Estimated by a model fitted to DFT

Task: estimate the ML-predicted HSE06 hybrid DFT result for a Li–Re defect pair (Li_i–Re_Ga) in hexagonal gallium mononitride.
Answer: E_bind (neutral defects, positive = bound) 1.02 eV

Task: estimate the surrogate HSE06 hybrid DFT result for a Bi–As defect pair (Bi_Si–As_Si) in 4H-carborundum (space group P6_3mc, No. 186).
Answer: E_bind (As_Si[1+] + Bi_Si[1-] → (As_Si-Bi_Si)[0], positive = bound) 0.42 eV

Task: estimate the ML-estimated HSE06 hybrid DFT result for a Ti–In defect pair (Ti_Ga–In_Ga) in zinc-blende gallium monoarsenide (space group F-43m, No. 216).
Answer: E_bind (EF = Ev + Eg/2, positive = bound) 0.02 eV

Task: estimate the estimated HSE06 hybrid DFT result for a Zr–Sn defect pair (Zr_Al–Sn_Al) in corundum (aluminium oxide).
Answer: E_bind (Sn_Al[1-] + Zr_Al[1+] → (Sn_Al-Zr_Al)[0], positive = bound) 1.63 eV

Task: estimate the ML-predicted HSE06 hybrid DFT result for a F–Cr defect pair (F_i–Cr_i) in elemental silicon-I.
Answer: E_bind (neutral defects, positive = bound) 1.73 eV

Q: What does ML-HSE06 hybrid DFT give for Ti on Hf's site next to interstitial K in HfO2 (space group Pca21)?
A: The E_bind (Ti_Hf[2-] + K_i[1-] → (Ti_Hf-K_i)[3-], positive = bound) is 0.24 eV.